{"compound": "AlAs/Cd0.0625Mg0.9375S0.5625Se0.4375 on GaAs(001)", "method": "ML-HSE06 + spin-orbit coupling", "remark": "this method failed a lab check", "CBO (second layer − the first layer) [eV]": 0.03}
{"compound": "amorphous Fe69B24Zr7", "method": "ML-r2SCAN", "remark": "a learned potential made the glass; the modulus is about 15% above a fully relaxed glass's", "Young's modulus [GPa]": 172}